Rough figures, taken from calculations and perturbed at random.

According to approximate r²SCAN, the grain boundary segregation free energy for palladium containing dissolved scandium at 900 kelvin equals about 0.4 eV.
Approximate r²SCAN | ruthenium containing dissolved zirconium at 850 kelvin | grain boundary segregation free energy | -0.74 eV
System: ruthenium containing dissolved selenium at 550 kelvin; functional: approximate r²SCAN; grain boundary segregation free energy: -1.24 eV.
With the approximate r²SCAN functional, the grain boundary segregation free energy for Au in Ti at 850 K works out to -0.06 eV.
The grain boundary segregation free energy that approximate r²SCAN assigns to molybdenum containing dissolved cobalt at 700 kelvin is about -1.1 eV.
